Properties predicted by machine learning for real and hypothetical materials (not first-principles results).

TiRhPtGe (space group I-4m2) | ML-r²SCAN | cohesive energy with SOC 5.42 eV/atom